# ML estimates for known or invented materials (not first-principles results)

With ML-r2SCAN meta-GGA, we obtain for BiVS2 (No. 2) a bulk elastic modulus of 64 GPa.